Machine-learning estimates for real and hypothetical materials (not calculations)

| compound | space group | system | method | remark | result |
|---|---|---|---|---|---|
| Rb3Y2(AsO4)3 | R-3c | - | ML-HSE | - | estimated band-gap energy 5.89 eV |
| Pt(001) on an AlPO4(10−12) (berlinite structure) substrate | - | - | ML-r2SCAN+rVV10 with HSE06 band edges | - | φ_Bn 3.66 eV |
| tetragonal GaNi3La2Si4 | No. 115 | - | ML-r²SCAN | - | heat of formation -0.76 eV per atom |
| (1 3 1)-oriented orthorhombic K2La(NO3)5·2H2O surface | No. 43 | - | ML-r²SCAN | - | γ_surf 0.20 J m-2 |
| In0.25Ga0.75P/GaAs0.8125P0.1875 on GaAs(001) | - | - | ML-HSE06 + spin-orbit coupling | this method failed a lab check | electron barrier from In0.25Ga0.75P into GaAs0.8125P0.1875 -0.14 eV |
| tetragonal AgSbSe2 (silver antimony selenide) | No. 141 | - | ML-HSE | - | estimated band-gap energy 0.00 eV |
| orthorhombic ReLaO5 | No. 20 | - | ML-PBE0 | without LO-TO splitting | highest optical phonon frequency at Γ 1008 1/cm |
| film of Sr3Zn on a-ZrO2 | - | - | ML-r²SCAN | a learned potential made the glass | unrelaxed W_ad 3.01 J m-2 |
| Au | Fm-3m | dilute Cu solute | ML-r²SCAN | - | solution energy relative to the elemental solute 0.02 eV |
| monoclinic GaSc3MgTe3S4 | No. 9 | - | ML-r2SCAN+rVV10 | - | hole effective mass 0.63 m₀ |
| cubic Mn (manganese) | No. 229 | Sc at infinite dilution | ML-r²SCAN | - | solution energy relative to the elemental solute 0.13 eV |
| tetragonal BaSrTi2O6(110) [perovskite (100)] contacted by orthorhombic ScGe(001) | - | - | ML-r2SCAN+rVV10 with HSE06 band edges | this method failed a lab check | φ_Bn 0.13 eV |
| film of LaNb on a-ZrO2 | - | - | ML-r²SCAN | a learned potential made the glass; this method failed a lab check | effective work function (EWF) 3.57 eV |
| rhombohedral Li3SbSe3 | No. 161 | - | ML-r²SCAN | - | electron effective mass 0.63 m₀ |
| monoclinic Ni3Cu2O5 | No. 12 | - | ML-HSE | - | electronic contribution to the dielectric constant 5.56 |
| monoclinic Sr3PBr3 | No. 9 | - | ML-r2SCAN+rVV10 | - | heat of formation -2.09 eV per atom |